Compound	Space group	Method	Hole effective mass along c [m0]
CaO8RuV2	P-31m	ML-r²SCAN	10.2
FHfKSe2	P21/m	ML-r2SCAN+rVV10	2.78